Predictions of a model fitted to DFT for real and hypothetical materials (not simulated directly).

compound, space group, method, remark, predicted min. direct gap [eV]
tetragonal Ga5O10As, P4/mmm, ML-HSE, -, 4.11
tetragonal Ga5AgTe8, P-42m, ML-r2SCAN+rVV10, -, 0.60
tetragonal BeCaSi2Sb4, I-4, ML-HSE, -, 1.12
monoclinic Pr2IBr2, C2/m, ML-r2SCAN+rVV10, 4f levels left out, 0.75
monoclinic VBa2O4F, P2_1/c, ML-r2SCAN+rVV10, -, 4.42
Ca2ZnSb6O18, P2, ML-HSE, -, 3.31
Rb2MgPaS4, C2/m, ML-HSE, -, 2.39
monoclinic ReWNiKO8, P2/c, ML-r²SCAN, -, 2.50
monoclinic BaPdSe2O6, P2_1/c, ML-r2SCAN+U, -, 2.32
rhombohedral aluminium fluoride, R-3c, ML-HSE, -, 9.52
Al4In4O11, P1, ML-HSE, -, 2.95
NiAsO3, P21/c, ML-r2SCAN+U, -, 3.42
monoclinic Mn3Ca2Cs2I2Br10, C2/c, ML-r2SCAN+U+rVV10, -, 3.95
monoclinic GaSrNaO3, C2/m, ML-GW (G₀W₀@r2SCAN), -, 5.69
tetragonal Mn8Eu3CaSe12, I4_122, ML-HSE, -, 1.93
monoclinic Cs2OHBr, P2_1/m, ML-HSE, -, 5.12